According to ML-r2SCAN+U, a neutral W-site vacancy in Ba2CoWO6 (P-1, No. 2) (tungsten chemical potential at its upper limit) has a defect formation energy of 11.8 eV.
At the ML-r2SCAN+rVV10 level, the Sr2CoO2I2 bilayer (remark: this method failed a lab check) shows a work of separation of 0.28 J/m².